Values estimated by a neural network (not first-principles results).

Crystal & Symmetry & Case & Functional & Remark & Result \\
\hline
bilayer Mg(OH)2(H2O) & - & - & ML-r2SCAN+rVV10 & this method failed a lab check & reversible work of separation per unit interface area 0.611 J m-2 \\
Lu2Cu4Re3Ge4O24 & P2_1 & - & ML-DFT-HSE06 & - & high-frequency dielectric constant ε∞ 4.97 \\
a-Al2O3–crystalline HfFeN2 interface & - & - & ML-DFT-r2SCAN & a learned potential made the glass; this method failed a lab check & effective gate work function φm,eff 3.68 eV \\
I-42m Cu2CdSiTe4(001)/I-42d ZnGeAs2(110) heterointerface & - & - & ML-r2SCAN+rVV10 with HSE06 band edges & - & valence band offset (Cu2CdSiTe4 relative to ZnGeAs2) 0.22 eV \\
Sc2YZn9 & R-3m & - & ML-DFT-r2SCAN & - & incompressibility 91 GPa \\
ML ZrSe2 in contact with W(110) & - & - & ML-r2SCAN+rVV10 & - & unrelaxed interfacial cleavage energy 1.82 J m-2 \\
Li2InAlTe4 & C2 & - & ML-DFT-HSE06 & - & high-frequency dielectric constant ε∞ 5.92 \\
ZrTiBi2 & R-3m & (10-14) surface & ML-RPBE & - & Ead of H using RPBE -0.14 eV \\
In0.75Al0.25As0.4375P0.5625/Al0.6875Ga0.3125As0.4375Sb0.5625 on GaAs0.8125Sb0.1875(110) & - & - & ML-HSE06 with spin–orbit coupling & this method failed a lab check & conduction band offset (Al0.6875Ga0.3125As0.4375Sb0.5625 relative to In0.75Al0.25As0.4375P0.5625) 0.19 eV \\
Ta2VSi2 & P4/mbm & - & ML-DFT-r2SCAN & - & heat of formation -0.58 eV atom⁻¹ \\
amorphous Ga29Ge4S67 & - & - & ML-r2SCAN+D3 & a learned potential made the glass & formation energy per atom -0.49 eV atom⁻¹ \\
amorphous Co35Fe20Ta23Ni22 & - & - & ML-DFT-r2SCAN & a learned potential made the glass & formation energy per atom 0.03 eV atom⁻¹ \\